Machine-learning estimates, not calculations

ML-HSE06 gives interstitial Be next to interstitial N in 4H-SiC (P63mc) a pairing energy (energy cost of separating the pair) for $\mathrm{Be_{i}}$[0] + $\mathrm{N_{i}}$[-1] → ($\mathrm{Be_{i}}$–$\mathrm{N_{i}}$)[-1] of 1.54 eV.
estimated HSE06 predicts that the complex formed by In incorporated on the Sn sublattice and Co at an interstitial site in rutile tin(IV) oxide (P4$_2$/mnm, tetragonal) has a pairing energy (energy cost of separating the pair) for p-type limit, E$_F$ = E$_v$ of 0.7 eV.
surrogate HSE06 predicts that the complex formed by Fe incorporated on the Ga sublattice and Y incorporated on the In sublattice in indium gallium zinc oxide (P2/m, monoclinic) (long-range-ordered alloy) has a pairing energy (energy cost of separating the pair) for neutral pair from neutral constituents of 0.05 eV.
estimated HSE06 predicts that the complex formed by Hf incorporated on the Ga sublattice and a N monovacancy in gallium mononitride has a pairing energy (energy cost of separating the pair) for $\mathrm{Hf_{Ga}}$[+1] + $\mathrm{V_{N}}$[-1] → ($\mathrm{Hf_{Ga}}$–$\mathrm{V_{N}}$)[0] of 1.16 eV.
ML-HSE06 predicts that Ba on Zr's site next to Ca on Zr's site in monoclinic ZrO2 (P21/c) has a pairing energy (energy cost of separating the pair) for $\mathrm{Ba_{Zr}}$[0] + $\mathrm{Ca_{Zr}}$[0] → ($\mathrm{Ba_{Zr}}$–$\mathrm{Ca_{Zr}}$)[0] of 1.46 eV.
estimated HSE06 predicts that the complex formed by La incorporated on the Hf sublattice and vanadium at an interstitial site in ferroelectric orthorhombic hafnium(IV) oxide has a pairing energy (energy cost of separating the pair) for $\mathrm{La_{Hf}}$[-1] + $\mathrm{vanadium_{i}}$[+1] → ($\mathrm{La_{Hf}}$–$\mathrm{vanadium_{i}}$)[0] of 0.52 eV.
estimated HSE06 predicts that the complex formed by a Mo antisite on the S site and Re incorporated on the Mo sublattice in molybdenite (moly disulfide) (P6$_3$/mmc, hexagonal) has a pairing energy (energy cost of separating the pair) for $\mathrm{Mo_{S}}$[+1] + $\mathrm{Re_{Mo}}$[+1] → ($\mathrm{Mo_{S}}$–$\mathrm{Re_{Mo}}$)[+2] of -0.21 eV.
ML-predicted HSE06 gives the complex formed by F incorporated on the O sublattice and Fe incorporated on the Al sublattice in sapphire (aluminum(III) oxide) a pairing energy (energy cost of separating the pair) for $\mathrm{F_{O}}$[-1] + $\mathrm{Fe_{Al}}$[-1] → ($\mathrm{F_{O}}$–$\mathrm{Fe_{Al}}$)[-2] of 1.5 eV.
estimated HSE06 gives the complex formed by Hf incorporated on the Si sublattice and Se incorporated on the N sublattice in beta-trisilicon tetranitride (P6$_3$/m, hexagonal) a pairing energy (energy cost of separating the pair) for $\mathrm{Hf_{Si}}$[-2] + $\mathrm{Se_{N}}$[-1] → ($\mathrm{Hf_{Si}}$–$\mathrm{Se_{N}}$)[-3] of 0.16 eV.
estimated HSE06 predicts that the complex formed by a substitutional In dopant and N at an interstitial site in elemental silicon has a pairing energy (energy cost of separating the pair) for neutral pair from neutral constituents of 1.45 eV.
ML-predicted HSE06 gives the complex formed by C incorporated on the O sublattice and Sr incorporated on the La sublattice in hexagonal lanthanum sesquioxide a pairing energy (energy cost of separating the pair) for $\mathrm{C_{O}}$[-1] + $\mathrm{Sr_{La}}$[-1] → ($\mathrm{C_{O}}$–$\mathrm{Sr_{La}}$)[-2] of -0.19 eV.
estimated HSE06 predicts that the complex formed by Be incorporated on the B sublattice and Se incorporated on the N sublattice in c-boron nitride has a pairing energy (energy cost of separating the pair) for $\mathrm{Be_{B}}$[-1] + $\mathrm{Se_{N}}$[+1] → ($\mathrm{Be_{B}}$–$\mathrm{Se_{N}}$)[0] of 0.97 eV.